Estimates, from a fitted model

Each compound, then its ML-estimated band gap E_g [electron volts]
Mn$_{3}$Se$_{9}$S$_{2}$O$_{10}$: 2.9
hexagonal In$_{0.88}$Ga$_{0.12}$P (P6$_{3}$mc): 1.5
Cs$_{2}$AgBi$_{0.7}$Sb$_{0.3}$Br$_{6}$: 2.1
YFe$_{3}$Cl$_{9}$: 3.3
orthorhombic Cs$_{2}$MgSi$_{3}$S$_{8}$ (P2$_{1}$2$_{1}$2$_{1}$): 4.1
Gd$_{0.6}$Sm$_{0.4}$AgTe$_{2}$: 1.0
CaEuGd$_{2}$O$_{5}$: 2.7
RbPTiO$_{4}$: 3.2
K$_{2}$ZrCl$_{4}$Br$_{2}$: 3.7
Cs$_{3}$Sb$_{1.6}$Bi$_{0.4}$Cl$_{9}$: 2.8
Ba$_{3}$ScAuSe$_{6}$: 1.4
NaLiSrSe$_{0.08}$S$_{1.92}$: 3.9
Gd$_{6}$LuAlGa$_{2}$O$_{15}$: 5.5
Cs$_{3}$Cu$_{2}$Cl$_{7}$: 2.1
InAs$_{0.74}$Sb$_{0.26}$: 0.20
Zn$_{0.12}$Be$_{2.88}$N$_{2}$: 3.9
Bi$_{0.99}$Sb$_{0.01}$TeI: 0.42
Ba2BPO6: 6.1
Ca$_{11}$Sb$_{10}$: 0.52
Ga$_{2}$Se$_{2.79}$Te$_{0.21}$: 2.1
In$_{3}$Si$_{2}$Ag$_{7}$S$_{12}$: 2.1
RbSn0.1Ge0.9Br3: 2.5
Si0.05Ge0.95: 0.77
Sr$_{7}$In$_{2}$Se$_{6}$S$_{4}$: 2.6
GaP$_{0.994}$N$_{0.006}$: 2.2
MnF$_{1.94}$H$_{0.06}$: 9.3
RbNb0.87Ta0.13O3: 3.4
Cr$_{4}$P$_{2}$PdS$_{12}$: 1.3
CsPbI1.07Br1.93: 2.2
Cu$_{0.78}$In$_{0.6}$Ga$_{0.4}$Se$_{2}$: 1.3
tetragonal ordered CdSi$_{0.5}$Ge$_{0.5}$As$_{2}$ (I$\bar{4}$): 1.1
Mg$_{0.4}$Zn$_{0.6}$Te: 2.7